Task: estimate the ML-DFT-r2SCAN result for HfMg₂Sc₂NiPt₁₀ (space group P4/mmm).
Answer: lowest plasmon frequency 15 eV